Approximate values from a learned model for possibly hypothetical materials (not simulated directly):

CsLaGeS3 (P21/m)
functional: ML-r2SCAN+rVV10
energy of the next conduction band above the lowest one: 0.65 eV

Cs5Rb5Ba4La2Se12 (P21/m)
functional: ML-r2SCAN+rVV10
energy of the next conduction band above the lowest one: 0.10 eV

Ba3Cl4Br2 (R-3m)
functional: ML-r2SCAN+rVV10
energy of the next conduction band above the lowest one: 0.23 eV

Cs4La4Ge4Se3S9 (Cm)
functional: ML-r2SCAN+rVV10
energy of the next conduction band above the lowest one: 0.43 eV

C8H8Br2O4 (P-1)
functional: ML-r2SCAN+rVV10
energy of the next conduction band above the lowest one: 0.19 eV

AlGaSi2Tc2 (R-3)
functional: ML-r2SCAN+rVV10
energy of the next conduction band above the lowest one: 0.25 eV

Mg7Sr5W4N16 (P21)
functional: ML-r²SCAN
energy of the next conduction band above the lowest one: 0.07 eV

Na2Pb3F8 (C2/m)
functional: ML-r²SCAN
energy of the next conduction band above the lowest one: 0.81 eV

Au7P10I (P-62m)
functional: ML-r²SCAN
energy of the next conduction band above the lowest one: 0.81 eV

Zn2SrTa2S8 (C2/c)
functional: ML-r²SCAN
energy of the next conduction band above the lowest one: 0.00 eV

Li8PdO6 (R-3)
functional: ML-r²SCAN
energy of the next conduction band above the lowest one: 0.16 eV

C12H12ZnBr2N2 (P-1)
functional: ML-r2SCAN+rVV10
energy of the next conduction band above the lowest one: 0.07 eV